Task: estimate the ML-r2SCAN+rVV10 with HSE06 band edges result for I4/mcm SrS<sub>2</sub>(112) on a P-4m2 AlInAs<sub>2</sub>(112) [zincblende (110)] substrate.
Answer: valence offset (film less substrate) -0.39 eV

Task: estimate the ML-r2SCAN+rVV10 with HSE06 band edges result for F-43m GaAs(110) on a Pnma CaTiO<sub>3</sub>(001) substrate.
Answer: valence offset (film less substrate) 3.73 eV

Q: What does ML-r2SCAN+rVV10 with HSE06 band edges give for P3<sub>1</sub>21 Se(10-10) on a Pm-3m LaAlO<sub>3</sub>(110) substrate, coincidence cell 2?
A: The valence offset (film less substrate) is 1.80 eV.

Task: estimate the ML-r2SCAN+rVV10 with HSE06 band edges result for P4<sub>2</sub>/mnm SnO<sub>2</sub>(101) on an I-42m Zr<sub>3</sub>GeO<sub>8</sub>(001) substrate.
Answer: valence offset (film less substrate) 0.37 eV

Q: What does ML-r2SCAN+rVV10 with HSE06 band edges give for a BaSnF6(10-10) [R-3]/GaAs(110) [F-43m] junction?
A: The valence offset (film less substrate) is -6.35 eV.

Task: estimate the ML-r2SCAN+rVV10 with HSE06 band edges result for Fm-3m MgO(100) on a P2<sub>1</sub>/c ZrO<sub>2</sub>(111) substrate, coincidence cell 2.
Answer: valence offset (film less substrate) 0.55 eV

Task: estimate the ML-r2SCAN+rVV10 with HSE06 band edges result for R-3m RbLaO2(0001) on Fm-3m SrF2(111).
Answer: valence offset (film less substrate) 6.78 eV

Q: What does ML-r2SCAN+rVV10 with HSE06 band edges give for Pnnm FeSe<sub>2</sub>(101) on a Pm-3m SrTiO<sub>3</sub>(100) substrate?
A: The valence offset (film less substrate) is 1.18 eV.

Q: What does ML-r2SCAN+rVV10 with HSE06 band edges give for P-3m1 SnSe<sub>2</sub>(0001) on an I-42m NiSi<sub>3</sub>P<sub>4</sub>(102) substrate?
A: The valence offset (film less substrate) is -0.56 eV.

Task: estimate the ML-r2SCAN+rVV10 with HSE06 band edges result for a BaNiO3(10-10) [P6_3/mmc]/SrSi6N8(110) [Imm2] junction.
Answer: valence offset (film less substrate) -1.50 eV

Q: What does ML-r2SCAN+rVV10 with HSE06 band edges give for P6<sub>3</sub>mc AlN(0001)A on an I4/mmm Ba<sub>2</sub>ZnN<sub>2</sub>(001) substrate?
A: The valence offset (film less substrate) is -1.70 eV.

Q: What does ML-r2SCAN+rVV10 with HSE06 band edges give for I4/mmm Ba<sub>2</sub>PbO<sub>4</sub>(001) on a F-43m BAs(111)A substrate, coincidence cell 2?
A: The valence offset (film less substrate) is -2.25 eV.

Task: estimate the ML-r2SCAN+rVV10 with HSE06 band edges result for P-4m2 InGaP2(112) [zincblende (110)] on Pnma YAlO3(100).
Answer: valence offset (film less substrate) 3.46 eV

Task: estimate the ML-r2SCAN+rVV10 with HSE06 band edges result for C2/c PrNbO<sub>4</sub>(22-1) on an Aem2 Bi<sub>2</sub>TeO<sub>5</sub>(100) substrate (remark: 4f levels left out).
Answer: valence offset (film less substrate) -0.97 eV

Q: What does ML-r2SCAN+rVV10 with HSE06 band edges give for P-3m1 La<sub>2</sub>O<sub>3</sub>(0001) on a Fddd InOF(100) substrate?
A: The valence offset (film less substrate) is 1.19 eV.

Task: estimate the ML-r2SCAN+rVV10 with HSE06 band edges result for F-43m ZnTe(110) on a Pm-3m PbTiO<sub>3</sub>(100) substrate.
Answer: valence offset (film less substrate) 1.52 eV

Q: What does ML-r2SCAN+rVV10 with HSE06 band edges give for Cmcm CaPtO3(010) on Pnma PbBi2S4(100)?
A: The valence offset (film less substrate) is -0.37 eV.

Task: estimate the ML-r2SCAN+rVV10 with HSE06 band edges result for Amm2 La<sub>4</sub>O<sub>4</sub>Se<sub>3</sub>(100) on a P6<sub>3</sub>/m Si<sub>3</sub>N<sub>4</sub>(0001) substrate, coincidence cell 2.
Answer: valence offset (film less substrate) -0.14 eV

Q: What does ML-r2SCAN+rVV10 with HSE06 band edges give for Pmc2<sub>1</sub> AlGaN<sub>2</sub>(010) [wurtzite (10-10)] on an I-42d CaGeN<sub>2</sub>(001) substrate?
A: The valence offset (film less substrate) is -0.30 eV.

Q: What does ML-r2SCAN+rVV10 with HSE06 band edges give for I-42d AgAlSe2(101) on Fm-3m NiO(100)?
A: The valence offset (film less substrate) is 0.77 eV.

Q: What does ML-r2SCAN+rVV10 with HSE06 band edges give for Cmce BaB2Se6(001) on P42/mnm TiO2(110)?
A: The valence offset (film less substrate) is 2.09 eV.

Q: What does ML-r2SCAN+rVV10 with HSE06 band edges give for I4<sub>1</sub>/amd TiO<sub>2</sub>(112) on a Pbcn CaB<sub>2</sub>O<sub>4</sub>(001) substrate?
A: The valence offset (film less substrate) is -0.18 eV.

Task: estimate the ML-r2SCAN+rVV10 with HSE06 band edges result for P2<sub>1</sub>/m HfSe<sub>3</sub>(101) on a Cmc2<sub>1</sub> Bi<sub>2</sub>GeO<sub>5</sub>(110) substrate, coincidence cell 3.
Answer: valence offset (film less substrate) 1.81 eV

Q: What does ML-r2SCAN+rVV10 with HSE06 band edges give for Ibam SiS<sub>2</sub>(010) on a Fm-3m Na<sub>2</sub>O(111) substrate?
A: The valence offset (film less substrate) is -2.57 eV.